A fitted model's guesses

ML-r2SCAN+U gives Y3Ga3Sc2O12 garnet a predicted band gap of 4.42 eV. ML-r²SCAN predicts that Ti3Rh4Zn in P4/mmm has a predicted band gap of 0.00 eV. ML-r2SCAN+rVV10 predicts that niobium germanium carbide (Nb2GeC) in P63/mmc has a predicted band gap of 0.00 eV. ML-r2SCAN+rVV10 predicts that Se3 Sn4 in Pnma has a predicted band gap of 0.40 eV. ML-r²SCAN gives B3 Ca5 F1 O9 in Cm a predicted band gap of 5.16 eV. ML-rev-vdW-DF2 gives potassium tetrachloroborate (KBCl4) in P21/m a predicted band gap of 5.78 eV. ML-r²SCAN predicts that Ba1 Mn3 Ni1 O12 Sn3 in P-1 has a predicted band gap of 0.37 eV. ML-r²SCAN predicts that Ba1 Bi3 I1 O4 S1 in Cm has a predicted band gap of 1.74 eV. ML-r²SCAN gives SrPd4Bi in F-43m a predicted band gap of 0.00 eV. ML-r²SCAN predicts that Ir1 Ni12 Sn3 in P4/mmm has a predicted band gap of 0.00 eV. ML-PBEsol predicts that C8 Fe1 Nb4 Sc3 in R-3m has a predicted band gap of 0.00 eV. ML-r²SCAN gives BaCu(CO3)2 in P-1 a predicted band gap of 1.40 eV.